| Formula | Space group | Theory | ħω_p (max) [eV] |
|---|---|---|---|
| Li₁₂La₆Ga₉Cu₃Te₂W | Pmmn | ML-r²SCAN | 2.26 |